ML-r2SCAN meta-GGA gives Ba₂HfRhO₆ in No. 225 a bulk modulus of 176 GPa.
ML-r²SCAN with HSE06 band edges gives the zinc oxide (000-1)–Zr₂Ga interface (remark: this method failed a lab check) an electron barrier of -0.01 eV.
ML-r2SCAN meta-GGA predicts that Y5Si3 on Cd2SeTe(001) has an interface energy of -1.34 J/m².
ML-r²SCAN+rVV10 predicts that Na₃ScBr₆ in No. 163 has a hole mass of 3.6 m_e.
ML-r2SCAN meta-GGA predicts that Ga and Si on each other's sites in La2Ir4GaSi3 in P-4m2 (charge: 0) has an energy to exchange two nearby atoms of -0.15 eV.
ML-r²SCAN+rVV10 gives ZnSiTeO₆ in No. 149 an energy of formation of -1.86 eV/atom.
ML-r²SCAN+rVV10 predicts that the cobalt disilicide (111)/single-layer phosphorene contact has a unrelaxed work of separation of 1.28 J/m².
ML-r²SCAN+rVV10 with HSE06 band edges predicts that the rhodium(111)/single-layer molybdenum disulfide contact (remark: this method failed a lab check) has an electron barrier of 0.86 eV.